Formula  Space group  Case  Theory  Remark  Result
rhombohedral Mn3Sc3S8  No. 166  -  ML-r2SCAN meta-GGA  -  plasma frequency 1.2 eV
Ta dissolved in Rh at 850 K  -  -  ML-r2SCAN meta-GGA  -  free energy of segregation to grain boundaries -0.2 eV
Ti3Si2  P4/mbm  -  ML-DFT (PBEsol)  -  formation energy -0.8 eV per atom
amorphous Zn53Al26W15Si6 oxide  -  -  ML-r2SCAN+rVV10  a learned potential made the glass  Young's modulus 85 GPa
monoclinic KAgZrS3  No. 11  -  ML-HSE06 hybrid DFT  -  estimated band gap 1.6 eV
hexagonal Cs2Ni3S4  No. 194  Nb_i, Δμ at the growth limit of lowest defect ΔH_f  ML-r2SCAN+rVV10 with HSE06 band edges  further charges may be stable  formation energy with Fermi level in mid gap 3.7 eV
monoclinic MnAl3Cr3O10  No. 14  -  ML-r2SCAN+U  -  bulk modulus 211 GPa
monoclinic Mg2Zn5Ga3Cu2Au3 (11-1)  No. 12  -  ML-r2SCAN meta-GGA  -  work function 4.2 eV